According to ML-r²SCAN, the (1 0 1) surface of K₂MgGeTe₄ (space group I4̄2m, tetragonal) (from the bulk band edges) has an ionization potential (IP) of 4.49 eV.

At the ML-r2SCAN+U level, the (11-20) surface of LiCuFeAlO4 (space group P3m1) (from the bulk band edges) shows an ionization potential (IP) of 4.53 eV.

At the ML-r2SCAN+rVV10 level, the (1 0 0) surface of copper barium tin selenide (space group I4̄2m, tetragonal) (from the bulk band edges) shows an ionization potential (IP) of 4.81 eV.

According to ML-r²SCAN, the (11-20) surface of Cu3VTeS3 (space group R3m) (from the bulk band edges) has an ionization potential (IP) of 4.46 eV.

According to ML-HSE, the (011) surface of Mg2Si2SnO11 (space group Pnma) (from the bulk band edges) has an ionization potential (IP) of 8.24 eV.

At the ML-r²SCAN level, the (0 1 0) surface of Ga₂Al₂Sb₂O₉ (space group Pbam, orthorhombic) (from the bulk band edges) shows an ionization potential (IP) of 6.27 eV.

According to ML-HSE, the (012) surface of AgAlSe2 (space group P-1) (from the bulk band edges) has an ionization potential (IP) of 6.28 eV.

According to ML-r2SCAN+rVV10, the (0001) surface of CrSiSe₃ (space group R3̄, rhombohedral) (from the bulk band edges) has an ionization potential (IP) of 5.78 eV.

At the ML-HSE level, the (0 1 0) surface of Sr₃Ca₃Hf₂Si₂O₁₄ (space group C2/c, monoclinic) (from the bulk band edges) shows an ionization potential (IP) of 5.73 eV.

According to ML-r²SCAN, the (001) surface of C12H21NO4 (space group P1) (from the bulk band edges) has an ionization potential (IP) of 5.33 eV.

At the ML-HSE level, the (100) surface of TaVO4 (space group C2/m) (from the bulk band edges) shows an ionization potential (IP) of 6.92 eV.

According to ML-r²SCAN, the (101̄0) surface of aluminium fluoride (space group R3̄c, rhombohedral) (from the bulk band edges) has an ionization potential (IP) of 11.50 eV.